Rough figures, taken from calculations and perturbed at random

- BN (space group F-43m), interstitial P atoms in charge state +1, zinc-blende: approximate r2SCAN (remark: At the highest saddle the closed shell isn't the lowest electronic state) rate-limiting migration barrier (in all three dimensions) 4.71 eV